Estimates, from a fitted model

# ML-estimated atomic volume [Å³]; ML-estimated bulk modulus [GPa]
gold monosulfide is 21.0 35
Cs3RhI6 is 45.6 11
Yb3Rh4 is 18.20 130
Li0.05Na1.95H18SO9 is 9.11 22
TbCd6Ni6 is 16.29 110
N4H8P3O2F3I4 is 16.71 13
CsMoBr3 is 33.8 12
Zn2CaReO6 is 11.78 130
DyAlCu2 is 16.74 100
Ba2B3Si2O8F5 (#32) is 12.06 68
EuRuSb is 22.8 80
NdCoN5O10 is 12.87 33
La4AsFO8 is 15.29 120
CdTl2I4 is 38.8 14
NaBaH10Ru2C4O22 is 11.53 23
Zr4Pt2Se is 19.51 150
LiGeAu is 16.38 78
RbGd2NiTe4 is 31.6 32
Nd7S6F9 (#13) is 17.26 100
Ba3O9Sc2W is 13.97 150
SrNiBi2 (#129) is 26.8 54
Si2RuC4Cl6O4 (#4) is 22.8 8
Nd2MgGe2S2O14 is 12.36 100
Sr4MnIrS8 (#65) is 23.1 56